Estimated by a model fitted to DFT

We ran ML-HSE06 on Na on Hf's site next to W on Hf's site in monoclinic HfO2 (space group P21/c) and found that its E_bind (positive if bound) for n-type limit, EF = Ec is -0.9 eV.